ML-r²SCAN gives strontium aluminum tellurium oxide glass (Sr0.48Al0.44Te0.08O1.3) (remark: a learned potential made the glass) a static dielectric constant of 11. ML-r²SCAN predicts that tantalum tellurium silicon oxide glass (Ta0.54Te0.37Si0.09O2.27) (remark: a learned potential made the glass) has a static dielectric constant of 18. ML-r²SCAN predicts that SiAlYON glass (23.4 at.% Si, 12.7 at.% Al, 6.4 at.% Y, 21.9 at.% O and 35.7 at.% N) (remark: a learned potential made the glass) has a static dielectric constant of 10. ML-r²SCAN gives zinc germanium niobium gallium oxide glass (Zn0.43Ge0.36Nb0.15Ga0.06O1.615) (remark: a learned potential made the glass) a static dielectric constant of 12. ML-r²SCAN predicts that Fe-Si-Al glass (35 at.% Si and 20 at.% Al, balance Fe, mass density 2.343 g cm⁻³) (remark: a learned potential made the glass) has a static dielectric constant of 16. ML-r²SCAN gives Y-doped Al2O3 glass (19 cation % Y) (remark: a learned potential made the glass) a static dielectric constant of 10. ML-r²SCAN predicts that amorphous In72Al17Sn11 oxide (remark: a learned potential made the glass) has a static dielectric constant of 15. ML-r²SCAN predicts that silicon niobium tantalum oxide glass (Si0.67Nb0.21Ta0.12O2.165) (remark: a learned potential made the glass) has a static dielectric constant of 6.7. ML-r²SCAN predicts that SiN0.37 glass (mass density 2.386 g cm⁻³) (remark: a learned potential made the glass) has a static dielectric constant of 14. ML-r²SCAN gives silicon aluminum zinc oxide glass (Si0.62Al0.29Zn0.09O1.765) (remark: a learned potential made the glass) a static dielectric constant of 5.3. ML-r²SCAN gives amorphous Si42Hf29B17Al12 oxide (remark: a learned potential made the glass) a static dielectric constant of 7.1. ML-r²SCAN predicts that Se-Ag-Al-Ge glass (31 at.% Ag, 14 at.% Al and 3 at.% Ge, balance Se) (remark: a learned potential made the glass) has a static dielectric constant of 15. ML-r²SCAN predicts that amorphous Si78B9Al7W6 oxide (remark: a learned potential made the glass) has a static dielectric constant of 4.1. ML-r²SCAN predicts that gallium silicon oxide glass (Ga0.74Si0.26O1.63) (remark: a learned potential made the glass) has a static dielectric constant of 9. ML-r²SCAN predicts that silicon zirconium indium oxide glass (Si0.75Zr0.19In0.06O1.97) (remark: a learned potential made the glass) has a static dielectric constant of 6.0. ML-r²SCAN gives Se-Sn-Sb glass (31 at.% Sn and 13 at.% Sb, balance Se) (remark: a learned potential made the glass) a static dielectric constant of 32. ML-r²SCAN gives amorphous Hf67Lu23Zr10 oxide (remark: a learned potential made the glass) a static dielectric constant of 19. ML-r²SCAN gives Al-Lu-O glass (cation ratio Al:Lu = 65:35) (remark: a learned potential made the glass) a static dielectric constant of 11. ML-r²SCAN gives yttrium silicon lanthanum phosphorus oxide glass (Y0.68Si0.19La0.07P0.06O1.655) (remark: a learned potential made the glass) a static dielectric constant of 15. ML-r²SCAN gives tantalum barium oxide glass (Ta0.86Ba0.14O2.29) (remark: a learned potential made the glass) a static dielectric constant of 18. ML-r²SCAN predicts that amorphous Al59Si26B15 oxynitride with 53% N (remark: a learned potential made the glass) has a static dielectric constant of 8. ML-r²SCAN gives calcium boron silicon oxide glass (Ca0.59B0.23Si0.18O1.295) (remark: a learned potential made the glass) a static dielectric constant of 10. ML-r²SCAN predicts that boron aluminum silicon zirconium oxide glass (B0.3Al0.31Si0.28Zr0.11O1.695) (remark: a learned potential made the glass) has a static dielectric constant of 6.1. ML-r²SCAN predicts that zirconium gallium titanium oxide glass (Zr0.58Ga0.35Ti0.07O1.825) (remark: a learned potential made the glass) has a static dielectric constant of 19.